Calculated results with some random noise added

monoclinic hafnium dioxide, F$_{\mathrm{i}}$–Sc$_{\mathrm{Hf}}$ center / approximate HSE06 (remark: the host may rearrange around Sc_Hf–F_i(-1); Sc_Hf–F_i can rearrange into a lower defect; the host may rearrange around F_i(0); F_i can rearrange into a lower defect) / binding energy for Sc$_{\mathrm{Hf}}^{-1}$ + F$_{\mathrm{i}}^{0}$ → (Sc$_{\mathrm{Hf}}$-F$_{\mathrm{i}}$)$^{-1}$ (energy cost of separating the pair): 0.25 eV
4H-carborundum (P6$_3$mc), P$_{\mathrm{C}}$–Ga$_{\mathrm{Si}}$ center / approximate HSE06 / binding energy for neutral defects (energy cost of separating the pair): 3.6 eV